Estimates from a network trained on simulations for real and hypothetical materials (not calculations)

ML-r²SCAN+rVV10 run on glassy Ca0.41C0.3H0.29 (1.776 g/cm3) (remark: a learned potential made the glass) finished: modulus of elasticity in tension = 39.7 GPa
ML-r²SCAN+rVV10 run on glassy Ti0.83Te0.17O2 (remark: a learned potential made the glass) finished: modulus of elasticity in tension = 98 GPa
ML-r²SCAN+rVV10 run on glassy Ge0.07Te0.67S0.26 (remark: a learned potential made the glass) finished: modulus of elasticity in tension = 18.3 GPa
ML-r²SCAN+rVV10 run on glassy Mg0.73Sr0.27O (remark: a learned potential made the glass) finished: modulus of elasticity in tension = 91 GPa
ML-r²SCAN+rVV10 run on glassy W0.49Ga0.1Se0.41 (remark: a learned potential made the glass) finished: modulus of elasticity in tension = 77 GPa
ML-r²SCAN+rVV10 run on glassy Si-H-N-B (21 at.% H, 14 at.% N and 10 at.% B, balance Si, 2.071 g/cm3) (remark: a learned potential made the glass) finished: modulus of elasticity in tension = 89 GPa
ML-r²SCAN+rVV10 run on glassy C-Si-H (34 at.% Si and 6 at.% H, balance C, 3.036 g/cm3) (remark: a learned potential made the glass) finished: modulus of elasticity in tension = 333 GPa
ML-r²SCAN+rVV10 run on glassy Ti0.05Se0.93S0.02 (remark: a learned potential made the glass) finished: modulus of elasticity in tension = 12.4 GPa
ML-r²SCAN+rVV10 run on amorphous Se39Ga35Sn26 oxide (remark: a learned potential made the glass) finished: modulus of elasticity in tension = 68 GPa
ML-r2SCAN run on melt-quenched amorphous Mo0.73B0.11P0.16 (remark: a learned potential made the glass; the modulus is about 15% above a fully relaxed glass's) finished: modulus of elasticity in tension = 202 GPa
ML-r²SCAN+rVV10 run on glassy Ti0.32Bi0.31Te0.27Al0.1O1.795 (remark: a learned potential made the glass) finished: modulus of elasticity in tension = 63 GPa
ML-r²SCAN+rVV10 run on glassy Al0.78Ta0.17Ba0.05O1.645 (remark: a learned potential made the glass) finished: modulus of elasticity in tension = 134 GPa
ML-r²SCAN+rVV10 run on glassy In0.34Ge0.26Sn0.21Zn0.19O1.64 (remark: a learned potential made the glass) finished: modulus of elasticity in tension = 100 GPa
ML-r²SCAN+rVV10 run on amorphous La83Si17 oxide (remark: a learned potential made the glass) finished: modulus of elasticity in tension = 78 GPa
ML-r²SCAN+rVV10 run on amorphous Si74C21Al5 oxynitride with 61% N (remark: a learned potential made the glass) finished: modulus of elasticity in tension = 173 GPa
ML-r²SCAN+rVV10 run on amorphous B32As26Te42 (remark: a learned potential made the glass) finished: modulus of elasticity in tension = 32.3 GPa
ML-r²SCAN+rVV10 run on amorphous B78Al14Lu8 oxynitride with 46% N (remark: a learned potential made the glass) finished: modulus of elasticity in tension = 93 GPa
ML-r²SCAN+rVV10 run on glassy Ta0.87Hf0.13O2.435 (remark: a learned potential made the glass) finished: modulus of elasticity in tension = 97 GPa
ML-r²SCAN+rVV10 run on glassy YLuNbOxNy (Y:Lu:Nb = 44:37:19, O:N = 78:22) (remark: a learned potential made the glass) finished: modulus of elasticity in tension = 112 GPa
ML-r²SCAN+rVV10 run on glassy Sn0.09As0.2Te0.3Se0.41 (remark: a learned potential made the glass) finished: modulus of elasticity in tension = 17.4 GPa
ML-r²SCAN+rVV10 run on glassy TaMgOxNy (Ta:Mg = 85:15, O:N = 50:50) (remark: a learned potential made the glass) finished: modulus of elasticity in tension = 140 GPa
ML-r²SCAN+rVV10 run on glassy LaYSrOxNy (La:Y:Sr = 66:25:9, O:N = 61:39) (remark: a learned potential made the glass) finished: modulus of elasticity in tension = 69 GPa
ML-r2SCAN run on amorphous Co52B27Mo21 (remark: a learned potential made the glass; the modulus is about 15% above a fully relaxed glass's) finished: modulus of elasticity in tension = 210 GPa
ML-r²SCAN+rVV10 run on glassy W0.42Si0.19H0.39 (1.921 g/cm3) (remark: a learned potential made the glass) finished: modulus of elasticity in tension = 145 GPa